Machine-learning estimates, not calculations

At the estimated r2SCAN+rVV10 level, Pm3̄m LaPb₃(100) covered by Pm3̄m AuZn(100) shows a work of separation of 2.01 J m-2.